# Properties predicted by machine learning (not simulated directly)

Calculations on a (111) slab of tetragonal CaCu₆Ge₂ [P4/mmm, #123] with ML-r2SCAN yield an E_surf of 1.22 J/m2.
Calculations on a (110) slab of tetragonal CsK₂Sn₃Br₉ [P4₃22, #95] with ML-r2SCAN+rVV10 yield an E_surf of 0.19 J/m2.
Calculations on a (011) slab of orthorhombic Y₂Mg₂O₅ [Pnnm, #58] with ML-r2SCAN yield an E_surf of 1.23 J/m2.
With ML-r2SCAN, we obtain for a (111) slab of tetragonal Ce₂PtO₅ [P4/n, #85] an E_surf of 1.03 J/m2.
With ML-r2SCAN, we obtain for a (411) slab of orthorhombic HfSnO₄ [Pbca, #61] an E_surf of 1.53 J/m2.
Calculations on a (130) slab of monoclinic AlSc₆N₃ [P2₁/m, #11] with ML-PBEsol yield an E_surf of 1.40 J/m2.
Calculations on the (100) surface of LaCu6Ga [P4/mmm] with ML-r2SCAN yield an E_surf of 1.29 J/m2.
Calculations on a (114) slab of tetragonal Ni₅Cu₂Mg [I4/mmm, #139] with ML-r2SCAN yield an E_surf of 1.82 J/m2.
Calculations on the (001) surface of Sc6Ti7Sn3Te3S [P4/n] with ML-r2SCAN yield an E_surf of 0.71 J/m2.
Calculations on a (110) slab of orthorhombic Ti₂O (dititanium oxide) [Pbcn, #60] with ML-r2SCAN yield an E_surf of 2.20 J/m2.
With ML-r2SCAN+rVV10, we obtain for a (111) slab of cubic LiVIr₂ [Fm3̄m, #225] an E_surf of 3.24 J/m2.
With ML-r2SCAN, we obtain for a (211) slab of orthorhombic MoLa₁₅O₂₄ [Aem2, #39] an E_surf of 0.89 J/m2.
With ML-r2SCAN, we obtain for a (001) slab of orthorhombic Hf₂ZrGaN [Cmcm, #63] an E_surf of 2.16 J/m2.
Calculations on the (331) surface of Rh2ZnTe [Fm-3m] with ML-r2SCAN+rVV10 yield an E_surf of 0.69 J/m2.
With ML-r2SCAN+rVV10, we obtain for a (010) slab of orthorhombic KSn₂NbS₄ [Ama2, #40] an E_surf of 0.26 J/m2.
Calculations on a (202̄1) slab of hexagonal GdAl₃C₃ [P6₃/mmc, #194] with ML-r2SCAN yield an E_surf of 1.88 J/m2.